Surrogate-model predictions for possibly hypothetical materials (not calculations)

Calculations on Na4TiO4 (P-1) with ML-r²SCAN yield a formation enthalpy of -2.32 eV atom⁻¹. Calculations on ZnVF7 (Imma, no. 74) with ML-r2SCAN+rVV10 yield a predicted band gap Eg of 2.15 eV. With ML-r²SCAN, we obtain for a ScSi electrode on a-HfSiO4 (remark: a learned potential made the glass) a work per unit area to separate the interface without relaxation of 2.06 J m-2. Calculations on MgBeBN (P63/mmc, no. 194) with ML-r2SCAN, quasi-harmonic to first order yield an αV/3 at 300 K (r2SCAN) of 8.1 ppm/°C. With ML-r²SCAN, we obtain for Cu6ZnSn (P-1, no. 2) a shear modulus of 41.3 GPa. With ML-r²SCAN, we obtain for the (0001) surface of BaHf4(AsO4)6 (R-3) (from the bulk band edges) an ionisation energy of 8.08 eV. Calculations on Ni3Co2Te8 (C2/m, no. 12) with ML-r²SCAN yield a bulk modulus K of 61 GPa. Calculations on Tl2PuI4Br2 (C2/m) with ML-HSE06 yield a predicted band gap Eg of 1.36 eV.